Estimates, from a fitted model

Columns: ML-estimated elastic constant C44 [GPa]; ML-estimated formation enthalpy per atom [eV atom⁻¹]; ML-estimated bulk modulus K [gigapascals]; ML-estimated Debye temperature Θ_D [kelvin]
yttrium cyanamide (Y2(CN2)3) | 26 -0.8 88 432
SnFeNi2 | 90 -0.19 149 275
SrNb4O11 | 68 -3.0 161 394
Nb0.8526Ta0.0174B2 | 240 -0.72 288 846
HSbO3 | 65 -1.4 93 490
Bi7Fe8Y21C12 | 48 -0.60 91 295
AlAs0.92P0.08 | 58 -0.61 75 399
HfO12 | 7.2 -0.56 17.1 241
Zn0.1Ru0.9 | 160 0.01 277 466
Fe2.54Sn1.46 (space group P6_3/mmc, #194) | 36 -0.01 94 289
CuNb | 78 0.01 162 332
BiNaCs2I6 | 7.0 -1.1 12.7 113
Mg7Si5S12In2Se8 | 21 -1.1 42.3 274
TlAs3F18 | 6.8 -2.1 13.5 176
Mn0.98Mg0.0095Co0.0005Ca0.01CO3 | 44 -1.9 112 529
Fe2O | 32 -0.8 129 356
La0.34Y0.66 (space group P63/mmc) | 18 -0.06 35.9 189
Cr2PbCs2O8 | 12 -1.9 31.9 211
MnCd | 64 -0.01 67 241
HgHf2S5 | 26 -1.4 66 214
platinum tetrabromide (PtBr4) | 8 -0.36 16.3 126
Ru4Y4Nd2O17 | 78 -2.7 172 469
Sr0.97Pd0.03H2O2 | 13 -2.0 33.0 345
Ti0.4V0.6B2 | 230 -0.9 248 1111